Surrogate-model predictions

Q: What does ML-predicted HSE06 give for the Ga_Zr-P_O complex in monoclinic ZrO2 in P21/c (remark: shallow levels aren't counted)?
A: The ε(+4/+2) referenced to the valence band edge is 2.4 eV.

Task: estimate the ML-HSE06 result for an extra H atom between lattice sites immediately neighbouring one Zr atom in place of a host Hf atom in polar orthorhombic HfO2.
Answer: binding energy with pair and constituents neutral 0.1 eV

Q: What does ML-estimated HSE06 give for B on Mo's site next to a vacancy of S in 2H-MoS2 in P63/mmc (remark: shallow levels aren't counted)?
A: The transition level above valence band (-2/-3) is 1.44 eV.

Q: What does ML-predicted HSE06 give for the Mn_i-Mn_i pair in diamond cubic Si in Fd-3m?
A: The binding energy for E_F pinned at the valence band's top is -0.04 eV.

Task: estimate the ML-estimated HSE06 result for Sc substituting for Si adjacent to one Al atom in place of a host Si atom in zircon-type HfSiO4.
Answer: energy lowering upon pairing, Al_Si(0) + Sc_Si(+1) → Al_Si–Sc_Si(+1) 0.55 eV

Task: estimate the surrogate HSE06 result for one C atom in place of a host As atom directly beside Ga on the As sublattice in zinc-blende GaAs in F-43m (remark: shallow levels aren't counted).
Answer: energy of the -1/-2 transition above the valence band top 0.78 eV

Q: What does surrogate HSE06 give for Be on In's site next to Zn on Ga's site in crystalline InGaZnO4, with Ga and Zn ordered in rows?
A: The reaction energy gain for Be_In(+1) + Zn_Ga(0) → Be_In–Zn_Ga(+1) is 0.51 eV.

Q: What does ML-estimated HSE06 give for the nearest-neighbour pair of Ga at a site normally held by In and one Ni atom in an interstitial position in bixbyite In2O3 in Ia-3?
A: The binding energy (positive if they attract) (Ga_In(0) + Ni_i(+1) → Ga_In–Ni_i(+1)) is 0.35 eV.